Approximate values from a learned model for known or invented materials (not calculations):

* Fe (110)/KMgF3 (110) interface: ML-r2SCAN+rVV10 (remark: this method failed a lab check) interfacial work of adhesion (bounded above by 2γ of the metal) 0.74 J/m^2
* Ce (001)/Ta2Si (101) interface: ML-r2SCAN+rVV10 (remark: this method failed a lab check) interfacial work of adhesion (bounded above by 2γ of the metal) 2.95 J/m^2
* Al (111)/rutile-structured GeO2 (110) interface: ML-r2SCAN+rVV10 (remark: this method failed a lab check) interfacial work of adhesion (bounded above by 2γ of the metal) 1.51 J/m^2
* Al(111) on ZrSiO4(101) (zircon structure): ML-r2SCAN+rVV10 (remark: this method failed a lab check) interfacial work of adhesion (bounded above by 2γ of the metal) 1.09 J/m^2